C<sub>12</sub>H<sub>17</sub>NO<sub>4</sub>S in No. 4, (N_S + S_N) defect complex, charge: 0
functional: ML-DFT (r2SCAN)
energy to exchange two nearby atoms: 2.16 eV